ML-r2SCAN shifted to the HSE06 gap gives strontium gold fluoride (SrAuF5) in P-1 a birefringence at 589 nm of 0.20. ML-DFT (r2SCAN) predicts that intermetallic Y2TaMnAg2 in Amm2 has an interband ε2 (1.5 eV) of 25. ML-r2SCAN shifted to the HSE06 gap predicts that Tl2Ir(IO3)6 in R-3 has a direct absorption at 589 nm of 1 per μm. ML-r2SCAN+rVV10 predicts that cerium bismuth palladium selenide (Ce4Bi3PdSe2) in P63mc has a cohesive energy with spin-orbit coupling of 4.6 eV/atom.